Values estimated by a neural network for materials that may not exist:

ML-HSE06+D3 predicts that a neutral Se vacancy in LuGaSe3 (space group R3m) (Se-rich) has a ΔE_f of 2.49 eV.
ML-r2SCAN on a learned potential's paths gives Vac_N migration in cubic N4 Ti3 V1 (space group Pm-3m) (path: the easiest) an E_mig of 3.42 eV.